# Machine-learning estimates for known or invented materials

In0.125Ga0.875As0.6875P0.3125/germanium heterostructure grown on Si0.34375Ge0.65625(001) by ML-HSE06+SOC -> estimated energy gap of Ge 0.72 eV
Ba9Ra6P10 in Fmmm by ML-r2SCAN meta-GGA -> crystallographic density D_x 5.04 g cm⁻³